ML-DFT-r2SCAN predicts that CaLa5Ga7AgPd2 (P-4m2) has a rms Fermi velocity of 3.16 ×10⁵ m/s.
ML-r²SCAN+rVV10 predicts that a neutral vacancy on the tellurium sublattice in Ag3Cu2In3Te8 (P-4) has a change of the net moment by a vacancy of 0.000 μB.
ML-r²SCAN+U gives Sr5Mg3Mn7TiO24 (Cm) an electron density of states mass of 2.41 m_e.
ML-DFT-r2SCAN predicts that Sc5Mn2Al4 (Pbam) has a log moment slope with log volume of 0.86.